Within ML-r2SCAN, the (1 1 0) GaGd surface in Cmcm is found to have an E_surf of 1.29 J/m².

glassy Ta15.6Zr9.6Al6.7O68.2 was studied in ML-r2SCAN+rVV10 (remark: a learned potential made the glass), where its mass density ρ_m equals 6.42 g/cm3.

TiPd3S4F8 in R3 was studied in ML-r2SCAN+rVV10, where its E_form equals -1.77 eV per atom.

The (20-1) surface of Li2CuSi in Cm was studied in ML-r2SCAN, where its fluorine adsorption energy calculated with the r²SCAN functional equals -2.18 eV.

Ca3Hf2Tl6I16Br4 in P1 was studied in ML-r2SCAN+rVV10, where its estimated energy gap equals 2.66 eV.

Within ML-HSE06, TaK2CsSe4 in Pnma is found to have an estimated energy gap of 3.10 eV.

glassy Si14.9Ta11.5Mg7.5O66.1 was studied in ML-r2SCAN (remark: a learned potential made the glass), where its energy of formation (E_form) equals -2.94 eV per atom.

ScAu/AlSb (001) was studied in ML-r2SCAN, where its interfacial energy γ equals 0.32 J/m².